Sr2La4SiC13 (space group No. 113), (1 1 0)-oriented surface
functional: ML-DFT-r2SCAN
ionization potential: 3.1 eV

AcTaO4 (space group No. 13), (0 1 0)-oriented surface
functional: ML-r2SCAN+rVV10
ionization potential: 6.9 eV

CaV4O11 (space group No. 63), (1 3 0)-oriented surface
functional: ML-DFT-r2SCAN
ionization potential: 8.2 eV

Mg2HgS3 (space group No. 119), (0 0 1)-oriented surface
functional: ML-r2SCAN+rVV10
ionization potential: 6.4 eV